Estimates from a network trained on simulations for materials that may not exist (not first-principles results).

ML-r2SCAN run on HfW/HfO₂ (remark: a learned potential made the glass) finished: work per unit area to separate the interface without relaxation = 3.71 J m-2
ML-r2SCAN+rVV10 run on PtRhTe₄ [P2/m] finished: modulus of elasticity in shear = 31.6 GPa
ML-r2SCAN run on Bi₂Cr₅O₁₈ [P3m1] finished: ε_s = 13.8
ML-HSE06 run on Be₄Sc₃YNa₄Te₁₂ [Cmcm] finished: predicted energy gap = 1.55 eV
ML-r2SCAN run on K2SrS2 [P-3m1], (0001) surface finished: IP = 2.40 eV
ML-HSE06 + SOC run on In0.6875Al0.3125As/Al0.4375Ga0.5625As0.9375Sb0.0625 on InP(001) (remark: this method failed a lab check) finished: valence band discontinuity ΔE_v (positive if higher in In₀.₆₈₇₅Al₀.₃₁₂₅As) = -0.11 eV
ML-r2SCAN run on Ni7PbO2 [I4/mmm] finished: ω_p = 2.62 eV
ML-r2SCAN+rVV10 run on AgPtVO4 [C2/m], (001) surface finished: surface energy σ = 0.77 J m-2
ML-r2SCAN run on calcium in molybdenum at 650 K finished: intergranular segregation free energy = -1.46 eV
ML-r2SCAN run on InTa₄S₂ [I4/mmm], (001) slab finished: surface energy σ = 0.19 J m-2
ML-r2SCAN with HSE06 band edges run on Sr2LaBiO6 [C2/m], N on O's site, in the growth that favours it most (remark: further charges may be stable) finished: defect formation energy at mid-gap = 4.37 eV
ML-r2SCAN run on Al₄SiC₂ [P6₃/mmc] finished: bulk modulus B_0 = 137 GPa
ML-r2SCAN run on Pt2Cu3Au3 [Immm] finished: E_f = -0.07 eV per atom
ML-r2SCAN+U run on NbFe₂Pu₃Te₉ [P-3m1] finished: modulus of elasticity in shear = 23.6 GPa
ML-r2SCAN on a learned potential's paths run on Cu₂Li₂O₃ [Ama2], oxygen diffusion via vacancies, path: the easiest finished: diffusion barrier = 1.04 eV
ML-r2SCAN with HSE06 band edges run on PtGe₂–AlGaN₂ (0001) interface (remark: this method failed a lab check) finished: φ_Bn = 1.95 eV